Machine-learning estimates, not calculations

Compound; Functional; Remark; Interface separation energy [J m⁻²]
ThRh₃(110) [Pm3̄m]/SiO₂(100) [I4̄2d] interface; ML-estimated r2SCAN+rVV10; this method failed a lab check: work of separation; 2.7
Ta₂N(101̄0) [P3̄1m]/W₂C(010) [Pbcn] interface; ML-estimated r2SCAN+rVV10; -; 7.15